{"compound": "NbFS₃", "space_group": "P2₁, monoclinic", "method": "ML-r2SCAN", "electron effective mass [mₑ]": 1.72}
{"compound": "UBr₂F", "space_group": "R3m, rhombohedral", "method": "ML-r2SCAN+rVV10", "electron effective mass [mₑ]": 1.17}
{"compound": "In₂TiTe₄ (indium titanium telluride)", "space_group": "I4̄, tetragonal", "method": "ML-r2SCAN+rVV10", "electron effective mass [mₑ]": 1.35}
{"compound": "C₁₂H₁₆O₆", "space_group": "P1̄, triclinic", "method": "ML-r2SCAN+rVV10", "electron effective mass [mₑ]": 5.4}